Predictions of a model fitted to DFT.

ML-r2SCAN+rVV10 run on C₂₀H₁₆N₁₄Ni [P1̄] finished: m_h* = 9.6 m0
ML-r2SCAN+rVV10 run on C₂₂H₄₀N₂O₄ [P1̄] finished: m_h* = 13.5 m0